A fitted model's guesses for possibly hypothetical materials

We ran ML-DFT (r2SCAN) on orthorhombic In3Ga3Bi8 in Immm, #71 and found that its lowest principal unscreened plasma frequency is 4.12 eV.
We ran ML-DFT (r2SCAN) on hexagonal BaFe3Ge2 in P63/mmc, #194 and found that its lowest principal unscreened plasma frequency is 1.85 eV.
We ran ML-DFT (r2SCAN) on tetragonal BaIr2P2 in I4/mmm, #139 and found that its lowest principal unscreened plasma frequency is 3.73 eV.
We ran ML-DFT (r2SCAN) on hexagonal V4GaBeC2 in P-6m2, #187 and found that its lowest principal unscreened plasma frequency is 2.14 eV.